Estimates, from a fitted model

# ML-estimated atomic volume Ω [Å³/atom]; ML-estimated heat conductivity [W m⁻¹ K⁻¹]; ML-estimated formation enthalpy [eV/at.]; ML-estimated Debye temperature [K]
monoclinic Al(SO3)F (P2_1/c) = 12.7 3.8 -2.38 438
monoclinic La7.97Ce0.03Ni4Br7 (C2/m) = 28 1.0 -1.37 178
Sr4SbGdO = 31 0.76 -1.45 218
cubic Ba4B6SeO12 (I-43m) = 15.0 2.6 -2.93 346
CuInGeTe4 = 30 1.7 -0.25 186
PrAl3Au = 20 34 -0.66 348
(CH3PH3)3Bi2I9 = 20 1.1 -0.21 146
CaGePtO5 = 12.4 4.8 -1.90 401
P-1 Zn5O2(AsO4)2 = 12.6 4.3 -1.74 379
La6PbN4O20 = 13.8 1.6 -2.17 315
Nb3F4Bi4 = 20 7.2 -1.49 181
Hg-1223 (Ba2Ca2Cu3HgO8) = 14.7 1.8 -1.94 342
CuTe3 = 28 6.6 -0.05 188
hexagonal Na12Er2As7 (P-6) = 24 1.3 -0.74 273
Sr4Ga4Ge2SeS12 = 24 1.0 -1.39 282
MnFO10H6 = 10.5 1.7 -0.67 281
Na6CoCl8 = 23 1.5 -1.87 275
Rb2Ta6CuO17 = 13.4 2.5 -2.85 364
Ca2TiPtO6 = 11.2 3.4 -2.63 494
cubic Cs2Mn2Be3F12 (P2_13) = 15.0 1.4 -3.29 308
Tm6In2SiAg2S15 = 21 0.9 -1.56 260
Mn5S12 = 19.4 3.0 -0.66 342
Al3FeGeBO9 = 11.3 3.7 -2.77 654
monoclinic KAgMgO2 (P2_1/c) = 16.3 2.1 -1.68 308
ScTe13 = 33 4.5 -0.18 159
P42/mnm K2V2NiO7 = 15.5 2.1 -2.23 349
La3AgSiTe7 = 31 0.66 -1.23 190
orthorhombic CaIn0.2Sc0.8BO4 (Pnma) = 11.6 3.4 -3.27 569
F-43m Cu0.44Zn2.56InS4 = 21 3.6 -0.87 304
orthorhombic Hf4Cu2S5WC2 (Pna2_1) = 16.1 3.7 -1.10 305
HfFe2B4 = 9.1 23 -0.61 652
P-3m1 Cu0.18HfS0.04Se1.96 = 24 1.3 -1.37 210